Output of a DFT surrogate for real and hypothetical materials.

[ML-r2SCANh] Al1 B6 La1 O18 Sr6 in R-3: low-frequency dielectric constant = 10.9
[ML-r²SCAN] K6AmO6 (potassium americium oxide) in R-3: low-frequency dielectric constant = 9.3
[ML-r2SCAN and r2SCAN+rVV10] Be1 Mg1 S1 Se1 in P3m1: low-frequency dielectric constant = 7.3
[ML-r2SCAN and r2SCAN+rVV10] In7Cr9S24 (indium chromium sulfide) in Cm: low-frequency dielectric constant = 12.0
[ML-r²SCAN] NH4CH2NS2 (ammonium carbamodithioate) in Pca2_1: low-frequency dielectric constant = 5.41
[ML-r²SCAN] RbCaVO4 (rubidium calcium vanadium oxide) in Cc: low-frequency dielectric constant = 8.2
[ML-r2SCAN and r2SCAN+rVV10] Sr2SnTe2Se2 in P21/m: low-frequency dielectric constant = 15.7
[ML-r²SCAN] LiBiO3 (lithium bismuthate) in R-3: low-frequency dielectric constant = 14.0
[ML-r2SCAN+rVV10] Ca2 Ge2 Li2 S4 Se2 Sr1 in R-3m: low-frequency dielectric constant = 37.7
[ML-r²SCAN] Ag6 F3 I1 Mo2 O7 in P3m1: low-frequency dielectric constant = 11.0
[ML-r2SCAN+U and HSE06] MgCdNiO3 (magnesium cadmium nickel oxide) in Immm: low-frequency dielectric constant = 13.2
[ML-r²SCAN] B7 P4 Si1 in P1: low-frequency dielectric constant = 10.2
[ML-r2SCAN and r2SCAN+rVV10] W2MoSe6 in P-6m2: low-frequency dielectric constant = 11.8
[ML-r2SCAN+U, with HSE06's ε∞] Ga4Ti5O16 in C2/m: low-frequency dielectric constant = 39.1
[ML-r2SCAN and HSE06] GaNbO3 (gallium niobium oxide) in Cm: low-frequency dielectric constant = 21.5
[ML-HSE] BaCaMo2O8 (barium calcium molybdenum oxide) in I4_1/amd: low-frequency dielectric constant = 9.4
[ML-r2SCANh] B2 Mg1 O5 Sr1 in P1: low-frequency dielectric constant = 7.3
[ML-r²SCAN] Ca8 Gd1 O24 Sb4 Y3 in P2_1/m: low-frequency dielectric constant = 19.7
[ML-r2SCAN+U and HSE06] Ag2NiCl4 in I41/a: low-frequency dielectric constant = 7.2
[ML-r2SCAN+U and HSE06] CaCo2(SbO4)2 in P31m: low-frequency dielectric constant = 9.1
[ML-r2SCAN+U and HSE06] Ba1 La1 Nb1 Ni1 O6 in P1: low-frequency dielectric constant = 27.3
[ML-r2SCAN and r2SCAN+rVV10] SrMg8P6 (strontium magnesium phosphide) in R-3: low-frequency dielectric constant = 14.9
[ML-r²SCAN] F3 Mo3 O10 Ta1 in Pc: low-frequency dielectric constant = 23.5
[ML-r2SCAN+U+rVV10 and HSE06] K2Ni(H2P2O7)2·2H2O in P-1: low-frequency dielectric constant = 5.14
[ML-r²SCAN] Hf1 O8 P2 Sr1 in C2/m: low-frequency dielectric constant = 11.8
[ML-r2SCAN and r2SCAN+rVV10] Cs1 F1 H1 in I4/mmm: low-frequency dielectric constant = 6.7
[ML-r2SCAN and HSE06] Al1 O6 Te1 Y1 in P-31c: low-frequency dielectric constant = 11.2
[ML-r2SCAN and r2SCAN+rVV10] As2 Cs2 S6 Sn1 in P-3: low-frequency dielectric constant = 9.6
[ML-r²SCAN] YHgF5 (yttrium mercury fluoride) in P-1: low-frequency dielectric constant = 10.0
[ML-r2SCAN+rVV10 and PBEsol+U] InGa3Se5 in P3m1: low-frequency dielectric constant = 11.9
[ML-r²SCAN] Ca2ZnMoO6 (calcium zinc molybdenum oxide) in P2_1/c: low-frequency dielectric constant = 32.8
[ML-r2SCAN and r2SCAN+rVV10] Al1 As1 In2 P2 in I-4m2: low-frequency dielectric constant = 11.7